Estimated by a model fitted to DFT

compound, functional, remark, work of separation W_sep [J m-2]
TiSe2(0001)/Ca(100) interface, ML-r2SCAN+rVV10, -, 1.99
Y(0001)/Sr-terminated SrZrO3(101) (orthorhombic perovskite structure), ML-r2SCAN+rVV10, this method failed a lab check: a work of adhesion's change between two substrates, 1.42